Approximate values: calculated results with some random noise added.

Entry for Fd-3m MgAl2O4(111) on P63mc GaN(11-20): approximate r2SCAN+rVV10 with HSE06 band edges barrier height for holes going from the film to the substrate = -0.46 eV.
Checked the approximate r2SCAN+rVV10 with HSE06 band edges barrier height for holes going from the film to the substrate for tetragonal Si3Ge(110) [diamond structure (100)] on top of orthorhombic SrBi2Ta2O9(100) and got about 2.83 eV.
For Pnma LaYO3(100) on Pmc21 ScAlN2(010) [wurtzite (10-10)], approximate r2SCAN+rVV10 with HSE06 band edges gives the barrier height for holes going from the film to the substrate as about -1.6 eV.
In the case of orthorhombic Zn2SnO4(010) [spinel (110)] on top of cubic CaSe(100), the barrier height for holes going from the film to the substrate from approximate r2SCAN+rVV10 with HSE06 band edges is -1.27 eV.
The entry for rhombohedral In5Cl9(01-12) on top of trigonal Sm2O2S(01-11) (remark: 4f levels left out) records the approximate r2SCAN+rVV10 with HSE06 band edges barrier height for holes going from the film to the substrate as about -0.91 eV.
Based on approximate r2SCAN+rVV10 with HSE06 band edges, the barrier height for holes going from the film to the substrate for tetragonal InGaAs2(001) [zincblende (100)] on top of monoclinic BiS2(10-1) is estimated at 0.79 eV.
Modelling tetragonal HfO2(101) on top of rhombohedral RbSmO2(0001) (remark: 4f levels left out) with approximate r2SCAN+rVV10 with HSE06 band edges, one finds that the barrier height for holes going from the film to the substrate is -5.51 eV.
For cubic CaF2(111) on top of rock-salt LiF(100), the approximate r2SCAN+rVV10 with HSE06 band edges barrier height for holes going from the film to the substrate is 0.76 eV.
Evaluating the barrier height for holes going from the film to the substrate for orthorhombic Si2N2O(110) on top of TiO2(101) [I41/amd] with approximate r2SCAN+rVV10 with HSE06 band edges gives 1.78 eV.
In this work, the barrier height for holes going from the film to the substrate for I-42m Cu2HgGeS4(110) on F-43m InSb(110) at the approximate r2SCAN+rVV10 with HSE06 band edges level is about -0.85 eV.
The approximate r2SCAN+rVV10 with HSE06 band edges barrier height for holes going from the film to the substrate for orthorhombic Ag2SiO3(001) on top of orthorhombic Ca3GeO(100) is -2.87 eV.
The approximate r2SCAN+rVV10 with HSE06 band edges prediction for the barrier height for holes going from the film to the substrate of tetragonal Sr3Ti2O7(001) on top of cubic AlP(100) is -1.72 eV.
This section concerns cubic BaTe(100) on top of α-ZnAl2S4(100), whose barrier height for holes going from the film to the substrate in approximate r2SCAN+rVV10 with HSE06 band edges is 1.55 eV.
If approximate r2SCAN+rVV10 with HSE06 band edges is used for monoclinic HfZrO4(001) [ferroelectric hafnia (100)] on top of Ruddlesden-Popper Ba2ZrS4(001), the resulting barrier height for holes going from the film to the substrate is about -1.41 eV.
Entry for monoclinic PrNbO4(110) on top of hexagonal CdS(11-20) (remark: 4f levels left out): approximate r2SCAN+rVV10 with HSE06 band edges barrier height for holes going from the film to the substrate = about -0.9 eV.
This section concerns cubic PbSe(110) on top of orthorhombic GeSe(001), whose barrier height for holes going from the film to the substrate in approximate r2SCAN+rVV10 with HSE06 band edges is about -0.12 eV.
Our approximate r2SCAN+rVV10 with HSE06 band edges estimate of the barrier height for holes going from the film to the substrate for rhombohedral BaSnF6(10-10) on top of cubic SrO(100) is about -3.31 eV.
Note on monazite-type LaVO4(011) on top of tetragonal AgAlS2(101): barrier height for holes going from the film to the substrate with approximate r2SCAN+rVV10 with HSE06 band edges is about -2.4 eV.
